{"compound": "Te-Ge-Ga glass (16 at.% Ge and 9 at.% Ga, balance Te)", "method": "ML-HSE", "remark": "a learned potential made the glass", "estimated band gap excluding tail states [eV]": 1.26}
{"compound": "Fe-P-W-Ta glass (13 at.% P, 6 at.% W and 4 at.% Ta, balance Fe)", "method": "ML-r²SCAN", "remark": "a learned potential made the glass", "formation energy [eV atom⁻¹]": 0.01}
{"compound": "amorphous SiO2/HfO2 gate stack with 75% Sm–25% Ti oxide dipole layer", "method": "ML-r²SCAN", "remark": "a learned potential made the glass; this method failed a lab check; the HfO2 is largely crystalline", "shift in threshold voltage [V]": -0.363}
{"compound": "Ni3Si (110) [Pm-3m]/GaAs (111)A [F-43m] junction, fit 3", "method": "ML-r2SCAN+rVV10", "remark": "this method failed a lab check", "work of separation per unit area [J m-2]": 3.13}
{"compound": "Ag3In2Sn", "space_group": "P-3c1", "method": "ML-r²SCAN", "plasma energy [eV]": 7.27}
{"compound": "Li4Ca2MgSi2N6", "space_group": "C2/m", "system": "C on N's site", "method": "ML-r2SCAN with HSE06 band edges", "remark": "further charges may be stable", "charge-state transition level (0/-1) referenced to the VBM [eV]": 1.62}
{"compound": "(2 1 1)-oriented SrIr surface", "space_group": "Pm-3m", "method": "ML-r²SCAN", "work function φ [eV]": 2.44}
{"compound": "AgAlGe2O6", "space_group": "C2/c", "method": "ML-r²SCAN", "remark": "without LO-TO splitting", "highest phonon wavenumber at q = 0 (without LO–TO splitting) [cm⁻¹]": 973}